Learned estimates of DFT results for known or invented materials

With ML-r2SCAN+rVV10, we obtain for K2MnAs2S6 [P2_1/c] an elastic stiffness constant C12 of 15 GPa.
Calculations on Ba2LiAgSbAs [Cc] with ML-r2SCAN meta-GGA yield an elastic stiffness constant C12 of 23 GPa.